ML estimates (not simulated directly).

crystal	symmetry	system	theory	ionization energy [eV]
Cs2ThMo3O12	Pnnm	(010) surface, from the bulk band edges	ML-DFT-r2SCAN	6.14